ML estimates for known or invented materials (not simulated directly):

| Formula | Symmetry | Functional | Maximum harvesting FOM (e_31,f)²/(ε_0ε_r) [GPa] |
|---|---|---|---|
| IrAsSe | Imm2, orthorhombic | ML-r²SCAN+rVV10 and r²SCAN | 0.2 |